Estimates, from a fitted model

# ML-estimated heat of formation [eV/atom]; ML-estimated Debye temperature [K]; ML-estimated bulk modulus [GPa]
RhInO3 is -1.42 430 208
Eu5Si4 is -0.68 240 46.4
TaCo is -0.23 330 243
Cs6Tm21O34Br is -3.61 330 104
HoWF7 is -3.31 270 44.9
CoAs2S6 is -0.23 260 29.2
SrMgSi2O6 is -3.33 590 104
Pt2Rh is 0.01 310 276
Ba2ClN is -1.63 200 43.2
Er0.08Nd0.92CoO2.985 is -2.60 480 179
Lu0.9Nd0.1Ba2Cu4O8 is -1.94 330 109
Eu5Cl11 is -2.75 220 39.9
CuO3 is -0.17 330 29.9
YbRbF4 is -3.89 280 49.4
KSi2 is -0.11 330 29.8
HgZrCs2Se4 is -1.24 120 17.9